At the ML-HSE06 + SOC level, In0.0625Al0.0625Ga0.875N/In0.1875Al0.375Ga0.4375N on CdO(10−10) (remark: this method failed a lab check) shows a valence band lineup (In0.0625Al0.0625Ga0.875N measured from In0.1875Al0.375Ga0.4375N) of 0.10 eV.
At the ML-HSE06 + SOC level, In0.25Ga0.75N/Al0.125Ga0.875N on ZnO(0001) (remark: this method failed a lab check) shows a valence band lineup (In0.25Ga0.75N measured from Al0.125Ga0.875N) of 0.26 eV.
At the ML-HSE06 + SOC level, the Hg0.4375Cd0.25Mg0.3125Te/InSb interface on a (001) CdTe substrate (remark: this method failed a lab check) shows a valence band lineup (Hg0.4375Cd0.25Mg0.3125Te measured from InSb) of -0.59 eV.
According to ML-HSE06 + SOC, the In0.125Al0.875As0.9375Sb0.0625/In0.4375Al0.4375Ga0.125As0.3125P0.6875 interface on a (001) InP substrate (remark: this method failed a lab check) has a valence band lineup (In0.125Al0.875As0.9375Sb0.0625 measured from In0.4375Al0.4375Ga0.125As0.3125P0.6875) of 0.11 eV.
At the ML-HSE06 + SOC level, Zn0.4375Cd0.5625Se/Zn0.625Cd0.3125Mg0.0625Se on GaAs(001) (remark: this method failed a lab check) shows a valence band lineup (Zn0.4375Cd0.5625Se measured from Zn0.625Cd0.3125Mg0.0625Se) of 0.09 eV.
According to ML-HSE06 + SOC, the Zn0.875Cd0.125Se/In0.0625Al0.3125Ga0.625P interface on a (110) Si substrate (remark: this method failed a lab check) has a valence band lineup (Zn0.875Cd0.125Se measured from In0.0625Al0.3125Ga0.625P) of -0.09 eV.
At the ML-HSE06 + SOC level, the Ge/Zn0.875Cd0.125S0.1875Se0.8125 interface on a (001) GaAs substrate (remark: this method failed a lab check) shows a valence band lineup (Ge measured from Zn0.875Cd0.125S0.1875Se0.8125) of 1.53 eV.
According to ML-HSE06 + SOC, the ZnO/In0.375Ga0.625N interface on a (0001) GaN substrate (remark: this method failed a lab check) has a valence band lineup (ZnO measured from In0.375Ga0.625N) of -0.27 eV.
At the ML-HSE06 + SOC level, the GaAs0.8125Sb0.1875/In0.5Al0.5As interface on a (001) GaAs substrate (remark: this method failed a lab check) shows a valence band lineup (GaAs0.8125Sb0.1875 measured from In0.5Al0.5As) of 0.42 eV.
At the ML-HSE06 + SOC level, Al0.25Ga0.75As/GaAs0.9375Sb0.0625 on Ge(001) (remark: this method failed a lab check) shows a valence band lineup (Al0.25Ga0.75As measured from GaAs0.9375Sb0.0625) of -0.24 eV.
At the ML-HSE06 + SOC level, In0.25Al0.75N/Al0.0625Ga0.9375N on AlN(0001) (remark: this method failed a lab check) shows a valence band lineup (In0.25Al0.75N measured from Al0.0625Ga0.9375N) of -0.11 eV.
According to ML-HSE06 + SOC, AlSb/Al0.875Ga0.125As0.125Sb0.875 on In0.75Ga0.25Sb(001) (remark: this method failed a lab check) has a valence band lineup (AlSb measured from Al0.875Ga0.125As0.125Sb0.875) of -0.08 eV.
According to ML-HSE06 + SOC, the In0.4375Ga0.5625As/GaAs interface on a (001) AlAs0.9375P0.0625 substrate (remark: this method failed a lab check) has a valence band lineup (In0.4375Ga0.5625As measured from GaAs) of 0.16 eV.
At the ML-HSE06 + SOC level, the InAs0.3125P0.6875/In0.4375Al0.4375Ga0.125As0.8125Sb0.1875 interface on a (001) GaAs substrate (remark: this method failed a lab check) shows a valence band lineup (InAs0.3125P0.6875 measured from In0.4375Al0.4375Ga0.125As0.8125Sb0.1875) of -0.32 eV.
According to ML-HSE06 + SOC, the Si0.78125Ge0.21875/GaP0.5Sb0.5 interface on a (001) Si0.6875Ge0.3125 substrate (remark: this method failed a lab check) has a valence band lineup (Si0.78125Ge0.21875 measured from GaP0.5Sb0.5) of -0.61 eV.
At the ML-HSE06 + SOC level, the In0.375Ga0.625As0.4375Sb0.5625/In0.75Al0.25P interface on a (110) InAs substrate (remark: this method failed a lab check) shows a valence band lineup (In0.375Ga0.625As0.4375Sb0.5625 measured from In0.75Al0.25P) of 0.73 eV.
At the ML-HSE06 + SOC level, the AlAs0.125Sb0.875/InAs interface on a (001) CdTe substrate (remark: this method failed a lab check) shows a valence band lineup (AlAs0.125Sb0.875 measured from InAs) of 0.03 eV.
According to ML-HSE06 + SOC, the GaSb/GaAs0.125Sb0.875 interface on a (110) InP substrate (remark: this method failed a lab check) has a valence band lineup (GaSb measured from GaAs0.125Sb0.875) of 0.11 eV.
At the ML-HSE06 + SOC level, the ZnTe/AlAs0.5Sb0.5 interface on a (001) GaSb substrate (remark: this method failed a lab check) shows a valence band lineup (ZnTe measured from AlAs0.5Sb0.5) of -0.16 eV.
At the ML-HSE06 + SOC level, the In0.875Ga0.125As/In0.5625Al0.1875Ga0.25As interface on a (001) InP substrate (remark: this method failed a lab check) shows a valence band lineup (In0.875Ga0.125As measured from In0.5625Al0.1875Ga0.25As) of 0.21 eV.
At the ML-HSE06 + SOC level, the In0.5Ga0.5As0.9375Sb0.0625/In0.4375Ga0.5625As interface on a (001) InP substrate (remark: this method failed a lab check) shows a valence band lineup (In0.5Ga0.5As0.9375Sb0.0625 measured from In0.4375Ga0.5625As) of 0.07 eV.
According to ML-HSE06 + SOC, the Al0.375Ga0.625N/Mg0.0625Cd0.0625Zn0.875O interface on a (10−10) AlN substrate (remark: this method failed a lab check) has a valence band lineup (Al0.375Ga0.625N measured from Mg0.0625Cd0.0625Zn0.875O) of -0.42 eV.
According to ML-HSE06 + SOC, the GaP0.5Sb0.5/In0.3125Ga0.6875Sb interface on a (001) In0.28Al0.72As substrate (remark: this method failed a lab check) has a valence band lineup (GaP0.5Sb0.5 measured from In0.3125Ga0.6875Sb) of -0.82 eV.
According to ML-HSE06 + SOC, the Si0.875Sn0.125/Si0.78125Ge0.21875 interface on a (110) Ge substrate (remark: this method failed a lab check) has a valence band lineup (Si0.875Sn0.125 measured from Si0.78125Ge0.21875) of 0.04 eV.
At the ML-HSE06 + SOC level, the In0.375Ga0.625As/In0.125Al0.875As0.0625P0.9375 interface on a (001) Al0.625Ga0.375As substrate (remark: this method failed a lab check) shows a valence band lineup (In0.375Ga0.625As measured from In0.125Al0.875As0.0625P0.9375) of 0.95 eV.
According to ML-HSE06 + SOC, the In0.875Ga0.125As0.4375P0.5625/In0.5Al0.5As0.625Sb0.375 interface on a (001) InAs substrate (remark: this method failed a lab check) has a valence band lineup (In0.875Ga0.125As0.4375P0.5625 measured from In0.5Al0.5As0.625Sb0.375) of -0.18 eV.
According to ML-HSE06 + SOC, the Al0.4375Ga0.5625As0.4375P0.5625/Al0.875Ga0.125As0.8125Sb0.1875 interface on a (001) In0.1875Al0.8125P substrate (remark: this method failed a lab check) has a valence band lineup (Al0.4375Ga0.5625As0.4375P0.5625 measured from Al0.875Ga0.125As0.8125Sb0.1875) of -0.49 eV.
According to ML-HSE06 + SOC, Zn0.1875Cd0.8125Se/In0.0625Al0.9375As0.5625Sb0.4375 on GaSb(001) (remark: this method failed a lab check) has a valence band lineup (Zn0.1875Cd0.8125Se measured from In0.0625Al0.9375As0.5625Sb0.4375) of -0.92 eV.
At the ML-HSE06 + SOC level, the Al0.25Ga0.75As0.875Sb0.125/Zn0.8125Cd0.1875S interface on a (001) In0.375Ga0.625P substrate (remark: this method failed a lab check) shows a valence band lineup (Al0.25Ga0.75As0.875Sb0.125 measured from Zn0.8125Cd0.1875S) of 1.61 eV.
At the ML-HSE06 + SOC level, the Si0.875Sn0.125/AlAs0.6875P0.3125 interface on a (110) Si0.75Ge0.25 substrate (remark: this method failed a lab check) shows a valence band lineup (Si0.875Sn0.125 measured from AlAs0.6875P0.3125) of 0.79 eV.
According to ML-HSE06 + SOC, In0.875Al0.125P/In0.375Ga0.625P on GaAs(001) (remark: this method failed a lab check) has a valence band lineup (In0.875Al0.125P measured from In0.375Ga0.625P) of 0.04 eV.
At the ML-HSE06 + SOC level, Al0.5625Ga0.4375P/Al0.25Ga0.75As0.875P0.125 on GaAs(001) (remark: this method failed a lab check) shows a valence band lineup (Al0.5625Ga0.4375P measured from Al0.25Ga0.75As0.875P0.125) of -0.46 eV.